Task: estimate the ML-r²SCAN result for CaNb$_2$O$_6$ in Pbam.
Answer: electronic permittivity 4.84

Task: estimate the ML-r²SCAN+rVV10 result for amorphous Ge40Si39Ca21 oxide (remark: a learned potential made the glass).
Answer: density 3.24 g/cm³